Within ML-r2SCAN with HSE06 band edges, the HfPd3/AlN(000-1) interface (remark: this method failed a lab check) is found to have a Schottky barrier Φn of 2.5 eV.

largely disordered Sc3In on amorphous ZrO2 was studied in ML-r²SCAN (remark: a learned potential made the glass; this method failed a lab check), where its effective work function equals 3.5 eV.

Within ML-HSE, a-Si-Sc-Al-O-N (cation ratio Si:Sc:Al = 80:15:5, N/(N+O) = 0.22) (remark: a learned potential made the glass) is found to have an estimated band gap (tail states included) of 4.5 eV.

a (100)-oriented IrSeSi surface in #14 was studied in ML-r2SCAN+rVV10, where its ionization energy equals 5.6 eV.

Within ML-r²SCAN, the B–V antisite pair in B3HfV in #14 (charge: 0) is found to have a formation energy of a pair of neighbouring anti-site defects of 6.9 eV.

Al0.9Si0.1O0.94N0.4 deposited on Ga2AsP was studied in ML-r2SCAN with hybrid band edges (remark: a learned potential made the glass; this method failed a lab check), where its electron injection barrier equals 1.7 eV.

Within ML-r2SCAN with HSE06 band edges, a lanthanum vacancy (V_{La}) in Co3LaO6 in #63 (remark: further charges may be stable) is found to have a transition level ε(0/+1) measured from the VBM of 0.7 eV.

a-InAlZrGeOx (In:Al:Zr:Ge = 54:22:18:6) was studied in ML-r²SCAN (remark: a learned potential made the glass), where its DC dielectric constant equals 15.

Within ML-r²SCAN, MoNaO5Sb in #14 is found to have an effective mass (holes) of 6 m0.

PbF3In2Te8 in P-4 was studied in ML-r2SCAN+rVV10, where its rigidity modulus equals 11 GPa.

Calcium vacancy migration in Ca2MgO3 in #71 (ion charge: 2, path: the easiest) was studied in ML-r2SCAN on a learned potential's paths, where its migration barrier Em equals 1.4 eV.

Ag3InF8 in P1 was studied in ML-HSE, where its high-frequency dielectric constant equals 4.9.

Within ML-r2SCAN+U, MnTi2GeO6 in R3 (remark: without LO-TO splitting) is found to have a highest Γ-point phonon frequency of 675 1/cm.

Within ML-r²SCAN, AlAu on HfO2 (remark: a learned potential made the glass; this method failed a lab check) is found to have an effective work function of 3.7 eV.

Ge3La10Ru3 in #44 was studied in ML-r²SCAN, where its bulk elastic modulus equals 54 GPa.

Within ML-r²SCAN, a (10-14)-oriented AuCuRh2Sc4 surface in #166 is found to have a surface energy per unit area of 1.5 J m-2.

a (10-11)-oriented GaLaO2 surface in #166 was studied in ML-r²SCAN, where its electron work function equals 3.1 eV.

Within ML-r²SCAN, the TaNi3/diamond(111) interface is found to have an interface energy of 3.5 J m-2.

Within ML-r²SCAN, ordered PtSe0.25S0.75 in #115 is found to have an E_f of -0.5 eV per atom.

Within ML-HSE06+SOC, InAs0.375P0.625/In0.5625Al0.4375As0.6875Sb0.3125 on In0.75Al0.25As(001) (remark: this method failed a lab check) is found to have a conduction-band offset (In0.5625Al0.4375As0.6875Sb0.3125 minus InAs0.375P0.625) of 0.4 eV.

MgTaF6 in C2/m was studied in ML-r²SCAN, where its effective mass (holes) equals 20 m0.

the AlInAs2(100) [P-4m2] [zincblende (110)]/Pr2O3(0001) [P-3m1] interface, lattice match 3 was studied in ML-r2SCAN+rVV10 (remark: this method failed a lab check), where its interface separation energy equals 1.4 J m-2.

a-Ge–C (28 at.% Ge and 72 at.% C, 2.176 g/cm3) was studied in ML-r2SCAN+rVV10 (remark: a learned potential made the glass), where its modulus of elasticity equals 157 GPa.

Within ML-r²SCAN, a (11-20)-oriented Fe9ThZr2 surface in #166 is found to have a surface energy per unit area of 2.2 J m-2.